ML-r2SCAN+rVV10 gives 2L-PS (remark: this method failed a lab check) a work of separation of 0.24 J/m².
ML-r2SCAN+rVV10 predicts that 2L-CTe (remark: this method failed a lab check) has a work of separation of 0.29 J/m².
ML-r2SCAN+rVV10 predicts that 2L-TaClS4 (remark: this method failed a lab check) has a work of separation of 0.26 J/m².
ML-r2SCAN+rVV10 gives 2L-ZrTiSe4 (remark: this method failed a lab check) a work of separation of 0.31 J/m².
ML-r2SCAN+rVV10 gives 2L-Ni2SbSe2 (remark: this method failed a lab check) a work of separation of 0.49 J/m².
ML-r2SCAN+rVV10 predicts that 2L-CaHI (remark: this method failed a lab check) has a work of separation of 0.23 J/m².
ML-r2SCAN+rVV10 predicts that bilayer NbCoTe4 (remark: this method failed a lab check) has a work of separation of 0.36 J/m².
ML-r2SCAN+rVV10 predicts that 2L-Al2Si4O11 (remark: this method failed a lab check) has a work of separation of 0.24 J/m².
ML-r2SCAN+rVV10 predicts that 2L-AgC2P2H2S2Cl (remark: this method failed a lab check) has a work of separation of 0.28 J/m².
ML-r2SCAN+rVV10 gives 2L-NbCoSe4 (remark: this method failed a lab check) a work of separation of 0.36 J/m².
ML-r2SCAN+rVV10 gives bilayer InSb2S4Cl (remark: this method failed a lab check) a work of separation of 0.41 J/m².
ML-r2SCAN+rVV10 gives 2L-FeAsS3 (remark: this method failed a lab check) a work of separation of 0.29 J/m².
ML-r2SCAN+rVV10 predicts that bilayer Ti5P2I4 (remark: this method failed a lab check) has a work of separation of 0.30 J/m².
ML-r2SCAN+rVV10 gives 2L-PtTeSe (remark: this method failed a lab check) a work of separation of 0.39 J/m².
ML-r2SCAN+rVV10 gives 2L-LiOH (remark: this method failed a lab check) a work of separation of 0.31 J/m².
ML-r2SCAN+rVV10 gives 2L-LaSe3 (remark: this method failed a lab check) a work of separation of 0.34 J/m².